Estimates from a network trained on simulations for materials that may not exist (not simulated directly)

formula	space group	functional	result
tetragonal MoPt9Sn2	P4/mmm	ML-r²SCAN	average volume per atom 16.0 Å³/atom
tetragonal KIrMo2O8	I-4	ML-r²SCAN	valence-band hole effective mass within the ab plane 2.30 m_0